Predictions of a model fitted to DFT for possibly hypothetical materials.

ML-r2SCAN predicts that orthorhombic Sn2Ti3O10 (Cmm2, #35) has an effective hole mass of 2.01 m_0.
ML-r2SCAN predicts that trigonal Nb6Sr3F20 (P-3m1, #164) has a shear elastic modulus of 17.7 GPa.
ML-r2SCAN predicts that the cubic Mn5Se4O6 (110) surface (I-43m, #217) has a work function φ of 5.61 eV.
ML-DD-RSH-CAM gives In on Cd's site in LiCdAgSnSe2S2 (I-4) (remark: further charges may be stable) an ε(+/0) − E_v of 2.27 eV.
ML-r2SCAN gives amorphous hafnium tellurium oxynitride (Te/(Hf+Te) = 0.33, N/(N+O) = 0.11) (remark: a learned potential made the glass) a static dielectric constant of 19.2.
ML-HSE06 + SOC predicts that Cd0.5Mg0.5Te/InSb on CdTe(001) (remark: this method failed a lab check) has a hole barrier from the first layer into the second layer of -1.05 eV.
ML-r2SCAN gives monoclinic Cu5Ni6Mn (P2/m, #10) a ħω_p of 4.94 eV.
ML-r2SCAN predicts that cubic IrCr3Cd2S8 (P4_332, #212) (temp. 300 K) has an isotopically pure lattice thermal conductivity of 11.2 W m-1 K-1.
ML-r2SCAN gives a-Ge0.43Te0.13Se0.06S0.38 (remark: a learned potential made the glass) a static dielectric constant of 14.8.
ML-r2SCAN gives Ca2RhVO6 (P21/c) an effective hole mass of 3.3 m_0.
ML-HSE06 + SOC gives In0.5Al0.5As/InAs on InP(001) (remark: this method failed a lab check) an electron barrier from the first layer into the second layer of -0.70 eV.
ML-r2SCAN gives a-P0.45Si0.32Ba0.23O1.995 (remark: a learned potential made the glass) a static dielectric constant of 6.61.